Output of a DFT surrogate for possibly hypothetical materials (not first-principles results).

a-Sb43P9Te39S9 / ML-r²SCAN+rVV10 (remark: a learned potential made the glass) / formation energy: 0.01 eV atom⁻¹
amorphous 19.8Al2O3-35.9HfO2-25.1ZrO2-19.2MgO (mol%) / ML-r²SCAN+rVV10 (remark: a learned potential made the glass) / formation energy: -3.46 eV atom⁻¹
amorphous 71.1SnO2-20.5Ga2O3-8.4ZnO (mol%) / ML-r²SCAN+rVV10 (remark: a learned potential made the glass) / formation energy: -1.81 eV atom⁻¹
amorphous 77.3SiO2-17.2B2O3-5.5P2O5 (mol%) / ML-r²SCAN+rVV10 (remark: a learned potential made the glass) / formation energy: -2.79 eV atom⁻¹
amorphous S71Ge23W6 oxide / ML-r²SCAN+rVV10 (remark: a learned potential made the glass) / formation energy: -1.74 eV atom⁻¹
a-Ta0.5Y0.5O1.455N0.364 / ML-r²SCAN+rVV10 (remark: a learned potential made the glass) / formation energy: -3.11 eV atom⁻¹
amorphous Ga71Si14B15 alloy / ML-r²SCAN (remark: a learned potential made the glass) / formation energy: 0.19 eV atom⁻¹
amorphous 41.8B2O3-22.1Al2O3-27.9SiO2-8.2ZrO2 (mol%) / ML-r²SCAN+rVV10 (remark: a learned potential made the glass) / formation energy: -2.83 eV atom⁻¹
a-Ga8Ge38Te12Se42 / ML-r²SCAN+rVV10 (remark: a learned potential made the glass) / formation energy: -0.18 eV atom⁻¹
amorphous Fe79Ge9B12 alloy / ML-r²SCAN (remark: a learned potential made the glass) / formation energy: 0.05 eV atom⁻¹
amorphous Co47Fe22P31 / ML-r²SCAN (remark: a learned potential made the glass) / formation energy: -0.23 eV atom⁻¹
amorphous Si70H30 at 2.302 g/cm³ / ML-r²SCAN+rVV10 (remark: a learned potential made the glass) / formation energy: 0.25 eV atom⁻¹
amorphous 88Al2O3·12Ga2O3 / ML-r²SCAN+rVV10 (remark: a learned potential made the glass) / formation energy: -3.07 eV atom⁻¹
amorphous Ni54Fe22B24 alloy / ML-r²SCAN (remark: a learned potential made the glass) / formation energy: -0.07 eV atom⁻¹
amorphous Al50La32Hf18 oxide / ML-r²SCAN+rVV10 (remark: a learned potential made the glass) / formation energy: -3.52 eV atom⁻¹
a-Ge6As24Sb4Te66 / ML-r²SCAN+rVV10 (remark: a learned potential made the glass) / formation energy: 0.10 eV atom⁻¹
a-Ni44Pd36P4N16 / ML-r²SCAN (remark: a learned potential made the glass) / formation energy: 0.09 eV atom⁻¹
amorphous 65ZrO2·21GeO2·14TiO2 / ML-r²SCAN+rVV10 (remark: a learned potential made the glass) / formation energy: -3.21 eV atom⁻¹
a-Ga0.78Hf0.22O1.073N0.358 / ML-r²SCAN+rVV10 (remark: a learned potential made the glass) / formation energy: -2.01 eV atom⁻¹
a-Nb14Te86 / ML-r²SCAN+rVV10 (remark: a learned potential made the glass) / formation energy: -0.04 eV atom⁻¹
amorphous Zn44Sn30In26 oxide / ML-r²SCAN+rVV10 (remark: a learned potential made the glass) / formation energy: -1.69 eV atom⁻¹
amorphous 77TiO2-16TeO2-5.3Nb2O5-1.6Ta2O5 (mol%) / ML-r²SCAN+rVV10 (remark: a learned potential made the glass) / formation energy: -2.91 eV atom⁻¹
amorphous Ga51P33Ta16 oxide / ML-r²SCAN+rVV10 (remark: a learned potential made the glass) / formation energy: -2.36 eV atom⁻¹
amorphous 84ZnO·11SnO2·5GeO2 / ML-r²SCAN+rVV10 (remark: a learned potential made the glass) / formation energy: -1.60 eV atom⁻¹
a-Sc16Ge42H42 (ρ = 2.097 g/cm³) / ML-r²SCAN+rVV10 (remark: a learned potential made the glass) / formation energy: -0.10 eV atom⁻¹
amorphous 53Bi2O3-47Nb2O5 (mol%) / ML-r²SCAN+rVV10 (remark: a learned potential made the glass) / formation energy: -2.20 eV atom⁻¹
amorphous Fe44Ni17B15P24 alloy / ML-r²SCAN (remark: a learned potential made the glass) / formation energy: -0.14 eV atom⁻¹
a-Ge12Sb58Se30 / ML-r²SCAN+rVV10 (remark: a learned potential made the glass) / formation energy: 0.00 eV atom⁻¹
amorphous 65.2HfO2-22.5SrO-8.4Ta2O5-3.9Al2O3 (mol%) / ML-r²SCAN+rVV10 (remark: a learned potential made the glass) / formation energy: -3.55 eV atom⁻¹
amorphous 39Al2O3-16.9Ta2O5-30.5ZrO2-13.6Nb2O5 (mol%) / ML-r²SCAN+rVV10 (remark: a learned potential made the glass) / formation energy: -3.18 eV atom⁻¹
amorphous Ta42Al41Se17 oxide / ML-r²SCAN+rVV10 (remark: a learned potential made the glass) / formation energy: -2.80 eV atom⁻¹
amorphous 68.4SiO2-17.8Al2O3-13.8B2O3 (mol%) / ML-r²SCAN+rVV10 (remark: a learned potential made the glass) / formation energy: -2.91 eV atom⁻¹